{"formula": "Sr3Ca2SBrCl7", "sg": "R-3m, #166", "xc": "ML-r²SCAN+rVV10", "volume [Å³/atom]": 29.5}
{"formula": "La6Sn3TeO2", "sg": "Cmm2, #35", "xc": "ML-r²SCAN+rVV10", "volume [Å³/atom]": 29.9}
{"formula": "AlHfTaN4", "sg": "P2/m, #10", "xc": "ML-DFT (r2SCAN)", "volume [Å³/atom]": 11.4}
{"formula": "MnV4Fe5Si4", "sg": "Pca21, #29", "xc": "ML-r²SCAN+rVV10", "volume [Å³/atom]": 11.4}
{"formula": "NaGa2P2", "sg": "P6322, #182", "xc": "ML-DFT (r2SCAN)", "volume [Å³/atom]": 21.4}
{"formula": "Sc3TiN4", "sg": "Pm-3m, #221", "xc": "ML-DFT (r2SCAN)", "volume [Å³/atom]": 10.8}
{"formula": "C6H4O2N2", "sg": "P-1, #2", "xc": "ML-r²SCAN+rVV10", "volume [Å³/atom]": 9.66}
{"formula": "MnHf16Sn3O40", "sg": "P21, #4", "xc": "ML-DFT (r2SCAN)", "volume [Å³/atom]": 11.6}
{"formula": "Ti4MnCdTeO12", "sg": "Pc, #7", "xc": "ML-hybrid DFT (HSE06)", "volume [Å³/atom]": 11.4}
{"formula": "HgAg2GeF8", "sg": "P63/mmc", "xc": "ML-DFT (r2SCAN)", "volume [Å³/atom]": 14.6}
{"formula": "Ba6Sn2IrO5", "sg": "P-4m2, #115", "xc": "ML-r²SCAN+rVV10", "volume [Å³/atom]": 24.1}
{"formula": "NiTi2TaN5", "sg": "R3m, #160", "xc": "ML-DFT (r2SCAN)", "volume [Å³/atom]": 10.7}
{"formula": "Cr2CuGe4", "sg": "Cmcm", "xc": "ML-DFT (r2SCAN)", "volume [Å³/atom]": 15.3}
{"formula": "La4SbAs2P", "sg": "P2/m", "xc": "ML-r²SCAN+rVV10", "volume [Å³/atom]": 30.3}
{"formula": "NiCd2Se4", "sg": "C2/m, #12", "xc": "ML-DFT (r2SCAN)", "volume [Å³/atom]": 22.3}
{"formula": "Cd2Sc2Se5", "sg": "C2/m, #12", "xc": "ML-r²SCAN+rVV10", "volume [Å³/atom]": 24.1}
{"formula": "NiTiS3", "sg": "P3m1, #156", "xc": "ML-r²SCAN+rVV10", "volume [Å³/atom]": 17.4}
{"formula": "double perovskite La2MgMnO6", "xc": "ML-DFT (r2SCAN)", "volume [Å³/atom]": 11.7}
{"formula": "Sr3ZrSe5", "sg": "C2/m, #12", "xc": "ML-DFT (r2SCAN)", "volume [Å³/atom]": 29.6}
{"formula": "Pd12Ga7SiAs4", "sg": "P-6m2, #187", "xc": "ML-DFT (r2SCAN)", "volume [Å³/atom]": 16.1}
{"formula": "TiRhIrZn", "sg": "F-43m, #216", "xc": "ML-DFT (r2SCAN)", "volume [Å³/atom]": 13.8}
{"formula": "In5Ga2N7", "sg": "P31, #144", "xc": "ML-DFT (r2SCAN)", "volume [Å³/atom]": 14.4}
{"formula": "La3Au2Zn3", "sg": "Cmcm, #63", "xc": "ML-DFT (r2SCAN)", "volume [Å³/atom]": 24.3}
{"formula": "PbSiB5", "sg": "Cm", "xc": "ML-r²SCAN+rVV10", "volume [Å³/atom]": 11.8}